Task: estimate the ML-hybrid DFT (HSE06) result for interstitial O (O<sub>i</sub>) in O<sub>12</sub>Si<sub>3</sub>W<sub>2</sub> [P1, #1] (remark: further charges may be stable).
Answer: (0/+1) charge transition level above the VBM 1.8 eV